formula  method  remark  formation energy [eV atom⁻¹]
melt-quenched amorphous SiO2–Ta2O5–TiO2 (76 mol% SiO2, 17 mol% Ta2O5, 7 mol% TiO2)  ML-r²SCAN  a learned potential made the glass  -2.94
amorphous Si63Al29Sc8 oxide  ML-r²SCAN  a learned potential made the glass  -3.01
melt-quenched amorphous Te64Sb28Ga8  ML-r2SCAN+D3  a learned potential made the glass  -0.05
melt-quenched amorphous S67Ga17Ge16  ML-r2SCAN+D3  a learned potential made the glass  -0.40